# ML estimates for known or invented materials (not simulated directly)

DyTh2Sc4Si3Pt [C2/m, monoclinic]
functional: ML-r²SCAN
bulk modulus: 88 GPa

iridium [Fm-3m, cubic], Sn in dilute solid solution
functional: ML-r²SCAN
enthalpy of solution from the pure element: 0.6 eV

LuBAs2Se2O6 [C2, monoclinic]
functional: ML-PBE0
remark: without LO-TO splitting
maximum zone-center phonon frequency (no LO-TO splitting): 1363 1/cm

CaY2HfSe6 [C2/m, monoclinic]
functional: ML-HSE06
ion-clamped dielectric constant: 6.1

Sr2Cu7In12 [P-6]
functional: ML-r²SCAN
predicted E_g: 0.0 eV

Lu3GaO6 [Cmc21, orthorhombic], gallium self-interstitial
functional: ML-r²SCAN with HSE06 band edges
remark: further charges may be stable
(+/0) level relative to the valence band maximum: 4.5 eV

YLiSe2 [C2/m, monoclinic], at 300 K
functional: ML-r²SCAN
monoisotopic lattice thermal conductivity: 2.3 W m-1 K-1

Cu2ScGaO4 [P-3m1], Fe on Ga's site
functional: ML-r²SCAN with HSE06 band edges
remark: further charges may be stable
(+/0) level relative to the valence band maximum: 0.3 eV

SrxCa1−xSnO3 (x = 0.5)/Sr0.5Pb0.5Hf0.75Sn0.25O3 heterostructure, pseudomorphic on Sr0.5Pb0.5HfO3(001)
functional: an ML model of a dielectric-dependent hybrid + spin-orbit coupling
remark: this method failed a lab check
band offset VBM(Sr0.5Ca0.5SnO3) − VBM(Sr0.5Pb0.5Hf0.75Sn0.25O3): -1.3 eV

La2Y2Ga3Cu2 [P4/m, tetragonal], (100) face
functional: ML-r²SCAN
surface energy per unit area: 1.2 J/m2

PrZr2F11 [Ibam, orthorhombic], at 300 K
functional: ML-r²SCAN
monoisotopic lattice thermal conductivity: 1.2 W m-1 K-1

amorphous Ta90Ca10 oxide
functional: ML-r²SCAN+rVV10
remark: a learned potential made the glass
Young's modulus E: 89 GPa

amorphous As49Si10Se41
functional: ML-r²SCAN+D3
remark: a learned potential made the glass
formation energy E_f: -0.1 eV atom⁻¹

HfNb3La2N2 [P3m1, trigonal]
functional: ML-r²SCAN
intraband plasma frequency: 3.3 eV

ErZn12/4H-SiC(000-1) interface
functional: ML-r²SCAN with HSE06 band edges
remark: this method failed a lab check; 4f levels left out
electron injection barrier: 2.6 eV

amorphous Si70P14Al10B6 oxide
functional: ML-r²SCAN+rVV10
remark: a learned potential made the glass
Young's modulus E: 62 GPa

La2O3 [Ia-3]
functional: ML-r²SCAN
effective mass of holes: 5 m_e

Ag4HgCl8 [P-1, triclinic], (111) face
functional: ML-r²SCAN+rVV10
electron work function: 6.4 eV

Ag2In2SeS3 [C2], Sn on In's site, in the growth that favours it most
functional: ML-r²SCAN+rVV10 with HSE06 band edges
remark: further charges may be stable
ΔH_f (E_F = E_VBM + E_g/2): 0.2 eV

Zn3BN3 [P21/c, monoclinic]
functional: ML-HSE06
ion-clamped dielectric constant: 5.1

Ni6RhZn2 [C2/m, monoclinic], (101) face
functional: ML-r²SCAN
electron work function: 4.8 eV

Fm-3m Au(111)/Fm-3m K2S(111) contact
functional: ML-r²SCAN+rVV10 with HSE06 band edges
remark: this method failed a lab check
electron injection barrier: 2.6 eV

non-crystalline Si0.52Mg0.48O0.792N0.485
functional: ML-r²SCAN+rVV10
remark: a learned potential made the glass
Young's modulus E: 141 GPa

non-crystalline 38.9Al2O3·25SiO2·20.8HfO2·15.3ZrO2
functional: ML-r²SCAN
remark: a learned potential made the glass
static relative permittivity: 10

Sr2Cd2Sb2Pb3O7 [P1, triclinic]
functional: ML-r²SCAN and r²SCAN+rVV10
ε_s: 19

AgHg2AlSe4 [I-42m, tetragonal]
functional: ML-r²SCAN
effective mass of electrons: 0.07 m_e

P63/mmc Mg(10-10) on C2/m Sb2AsS2(20-1)
functional: ML-r²SCAN+rVV10
remark: this method failed a lab check
work per unit area to separate the interface into two free surfaces: 0.9 J/m2

diniobium pentoxide [C2, monoclinic]
functional: ML-HSE06
ion-clamped dielectric constant: 5.3

Y3TiPdPbO10 [P-1, triclinic]
functional: ML-r²SCAN
effective mass of electrons: 2.2 m_e

R-3m B6P(10-11) on F-43m GaAs(100), fit 2
functional: ML-r²SCAN+rVV10 with HSE06 band edges
band offset VBM(B6P) − VBM(GaAs): -1.2 eV

Mo(110)–Sr-ended cubic perovskite-type SrVO3(001) interface
functional: ML-r²SCAN+rVV10
remark: this method failed a lab check
reversible work per unit area to separate the interface into two free surfaces: 1.3 J/m2

lithium trisilicate [Pbcm, orthorhombic], (211) face
functional: ML-r²SCAN
surface energy per unit area: 1.1 J/m2